Surrogate-model predictions

surrogate HSE06 gives a F interstitial paired with interstitial Li in monoclinic HfO2 a stabilization energy of the pair in F_i(-1) + Li_i(-1) → F_i–Li_i(-2) of 0.16 eV.